Estimated by a model fitted to DFT

compound	case	theory	remark	result
4H-SiC	extra, interstitial H atom beside Se replacing a Si atom	estimated HSE06	shallow levels aren't counted	(+1/0) level measured from the valence band maximum 2.54 eV
baddeleyite-type HfO2	nearest-neighbour configuration of an interstitial Li atom and the P_Hf substitutional defect	ML-estimated HSE06	shallow levels aren't counted	transition level above valence band (+2/0) 3.81 eV